# Surrogate-model predictions for possibly hypothetical materials (not simulated directly)

| crystal | space group | case | method | remark | result |
|---|---|---|---|---|---|
| TaAg2Au8 | C2/m | - | ML-r²SCAN | - | estimated band gap 0.00 eV |
| Bi2Te3 monolayer on a Ca2N electrode | - | - | ML-r2SCAN+rVV10 | - | unrelaxed work of separation 2.00 J/m² |
| SnPbCl2F2 | P4mm | - | ML-HSE | - | formation energy -1.78 eV/atom |
| HgTe3 | P-421m | - | ML-r2SCAN+rVV10 | - | bulk modulus 25.5 GPa |
| Sc4Zr2Ti3Al19(111) surface | Pmmm | - | ML-r²SCAN | - | work function 4.15 eV |
| junction between InxGa1−xAs (x = 0.4375) and AlAs1−xPx (x = 0.125), pseudomorphic on GaAs(110) | - | - | ML-HSE06 + spin-orbit coupling | this method failed a lab check | electron barrier from the first layer into the second 0.34 eV |
| Cs4SrTe2Cl2O15 | R3m | - | ML-HSE | - | estimated band gap 4.51 eV |
| amorphous SiO2/HfO2 with an oxide layer of 75% Ho and 25% B | - | - | ML-r²SCAN | a learned potential made the glass; this method failed a lab check; the HfO2 is largely crystalline | threshold shift -0.279 V |
| Na4BiP2O7·2H2O | P-4 | neutral Bi vacancy, Bi-rich | ML-r2SCAN+rVV10 | - | formation energy 0.47 eV |
| non-crystalline As-Se-Y (42 at.% Se and 16 at.% Y, balance As) | - | - | ML-r2SCAN+rVV10 | a learned potential made the glass | formation energy -0.53 eV/atom |
| MgBe2F6 | C2/c | - | ML-HSE | - | estimated band gap 10.02 eV |
| C16H12Cl3BrO3 | P-1 | - | ML-HSE | - | estimated band gap 3.93 eV |
| monolayer ZrS3 on TaC(100) | - | - | ML-r2SCAN+rVV10 with HSE06 band edges | this method failed a lab check | electron barrier 0.01 eV |
| Bi4Te8As4SeS3(021) surface | Cmc21 | - | ML-r2SCAN+rVV10 | - | surface energy 0.34 J/m2 |
| NiFe2SiO6 | P2/c | - | ML-r2SCAN+U | - | formation energy -2.00 eV/atom |
| Zn2GaTaN4 | I-4 | point defect N(Zn) | ML-DD-RSH-CAM | further charges may be stable | transition level above valence band (+1/0) 1.92 eV |
| Zr3Hf3N | Fd-3m | neutral point defect Va(Hf), Hf-rich | ML-r²SCAN | - | formation energy 2.50 eV |
| Zn3Nb on amorphous Al2O3 | - | - | ML-r²SCAN | a learned potential made the glass | unrelaxed work of separation 0.91 J/m² |
| Sr2Hf2GaAu8 | R3m | - | ML-r²SCAN | - | plasma frequency 3.08 eV |
| YCu2 on InGaP2(001) | - | - | ML-r2SCAN with HSE06 band edges | this method failed a lab check | electron barrier 0.51 eV |
| Zr3N4 | Pnma | Mn on Zr's site | ML-HSE | further charges may be stable | transition level above valence band (+1/0) 0.19 eV |
| Al2SeO6 | P42/mnm | - | ML-r2SCAN+rVV10 | without LO-TO splitting | highest zone-center phonon frequency 856 cm-1 |
| Sr2WO5 | P212121 | (011) surface, from the bulk band edges | ML-HSE | - | ionization energy 6.13 eV |
| P4/nmm LaOBr(001)/P3221 SiO2(10-10) junction | - | - | ML-r2SCAN+rVV10 with HSE06 band edges | - | valence offset (film less substrate) 1.65 eV |